Ti₃V₄C₇ (space group R3, no. 146), (011̄5) slab by an ML model of the study of adsorption in HSE06 (starting from r2SCAN's structures) → adsorption energy of S by HSE06 -1.15 eV
La₉InTe₁₄ (space group P1, no. 1), neutral Te vacancy (VTe), Te-rich by ML-r2SCAN+rVV10 → formation energy 2.99 eV
monolayer BiOBr contacted by VTe₂ by ML-r2SCAN+rVV10 with HSE06 band edges (remark: this method failed a lab check) → electron barrier -0.01 eV
HfCu₃SbPt₇ (space group P6̄m2, no. 187), (202̄3) slab by ML-r²SCAN → adsorption energy of H by r2SCAN -0.71 eV
tetragonal Ba₂SnO₄(001)/tetragonal SnO₂(110), fit 2 by ML-r2SCAN+rVV10 with HSE06 band edges → valence offset (film less substrate) 1.86 eV
hexagonal Tm(101̄0) on a B1 CdO(100) substrate by ML-r2SCAN+rVV10 (remark: this method failed a lab check) → work of separation 3.87 J/m²
CsTlZrTe₂Se (space group P2₁/c, no. 14), Zr antisite on the Cs site (ZrCs), in the growth that favours it most by ML-r2SCAN with HSE06 band edges (remark: further charges may be stable) → formation energy with Fermi level in mid gap 2.44 eV
I41/a NbO2(100) on I-42d CuGaSe2(103) by ML-r2SCAN+rVV10 with HSE06 band edges → valence offset (film less substrate) -0.34 eV
Ba₂₁Y₁₉Al₇In₂₉ (space group P4/mmm, no. 123) by ML-r²SCAN → shear modulus 23.2 GPa
FeZn₇ (space group Fm3̄m, no. 225), zinc–iron anti-site defect pair, charge: 0 by ML-r²SCAN → energy to exchange two nearby atoms 0.06 eV
UB₁₂WO₂₄ (space group I4₁/amd, no. 141), (101) slab, from the bulk band edges by ML-HSE → ionization potential 9.10 eV
SrPd₂GeB (space group I4mm, no. 107) by ML-r²SCAN → bulk modulus 95 GPa
monolayer PtTe₂ contacted by Cd(0001) by ML-r2SCAN+rVV10 → unrelaxed work of separation 0.57 J/m²
Ti₆Ge (space group P31m, no. 157) by ML-r²SCAN → formation energy -0.22 eV per atom
La₃NTe (space group Cmcm, no. 63), neutral N vacancy (VN), N-rich by ML-r²SCAN → formation energy 3.63 eV
non-crystalline Mo₂₁P₄₂Se₃₇ (at.%) by ML-r2SCAN with HSE06's shift (remark: a learned potential made the glass; this method failed a lab check) → predicted Tauc gap 1.53 eV